Surrogate-model predictions

zinc-blende ZnS (space group F-43m), nearest-neighbour configuration of C occupying one Zn site and Ga substituting for Zn by ML-estimated HSE06 (remark: shallow levels aren't counted) => ε(+1/-1) above the valence band maximum 2.42 eV
c-Si, Y on Si's site next to interstitial F by estimated HSE06 (remark: shallow levels aren't counted) => +2/+1 level, VBM-referenced 0.23 eV
low quartz (SiO2), Mg_Si-O_i complex by ML-HSE06 (remark: shallow levels aren't counted) => thermodynamic charge transition level (+2/+1) from the valence band 0.98 eV
hexagonal BN, Mg on B's site next to interstitial F by ML-predicted HSE06 (remark: shallow levels aren't counted) => position of the 0/-1 level above the VBM 2.03 eV
rock-salt MgO, Y on the Mg sublattice in the first coordination shell of Cl occupying one O site by ML-predicted HSE06 (remark: shallow levels aren't counted) => thermodynamic charge transition level (+2/+1) from the valence band 5.8 eV
α-Al2O3, first-neighbour pair formed by F at a site normally held by O and substitutional Fe on the Al site by ML-HSE06 (remark: shallow levels aren't counted) => ε(+2/+1) referenced to the valence band edge 0.63 eV
molybdenite (MoS2) (space group P63/mmc), C on Mo's site next to In on Mo's site by ML-HSE06 (remark: shallow levels aren't counted) => transition level above valence band (-2/-3) 1.04 eV
zinc-blende GaSb (space group F-43m), Br on Sb's site next to interstitial vanadium (V, which isn't a vacancy) by ML-predicted hybrid DFT (HSE06) (remark: shallow levels aren't counted) => transition level above valence band (+2/+1) 0.15 eV